Machine-learning estimates for real and hypothetical materials:

ML-r2SCAN predicts that VRuPt2 in P4/mmm has a N(EF) of 0.83 per eV per atom.